{"formula": "amorphous Nb0.7Mg0.3O2.05 on GaN", "xc": "ML-r²SCAN with hybrid band edges", "remark": "a learned potential made the glass; this method failed a lab check", "electron barrier [eV]": 1.04}